Surrogate-model predictions

Calculations on LaScO3(010) covered by Pd(001) with estimated r²SCAN+rVV10 (remark: this method failed a lab check: a work of adhesion's change between two substrates) yield an ideal work of separation of 1.5 J/m2.

With estimated r²SCAN+rVV10, we obtain for Pm-3m VIr3(110) on Fm-3m Au(111) an ideal work of separation of 3.2 J/m2.

Calculations on the Fm-3m HfO2(111)/R-3m RbYS2(10-14) interface with estimated r²SCAN+rVV10 yield an ideal work of separation of 0.8 J/m2.

Calculations on the P6_3/mmc AuSn(0001)/Fm-3m CoSi2(111) interface with estimated r²SCAN+rVV10 yield an ideal work of separation of 2.2 J/m2.

With estimated r²SCAN+rVV10, we obtain for R-3m CuCrO2(1-102) on Fm-3m SrO(100) an ideal work of separation of 0.7 J/m2.

With estimated r²SCAN+rVV10, we obtain for the Pm-3m RuAl(110)/I-42d CuGaS2(110) interface (remark: this method failed a lab check: work of separation) an ideal work of separation of 2.2 J/m2.

Calculations on the P-6m2 NbN(10-10)/P6_3/mmc Ti3Al(10-10) interface with estimated r²SCAN+rVV10 yield an ideal work of separation of 4.1 J/m2.

With estimated r²SCAN+rVV10, we obtain for R32 Ni3S2(10-11) on I4/mcm Cr5B3(101) an ideal work of separation of 3.4 J/m2.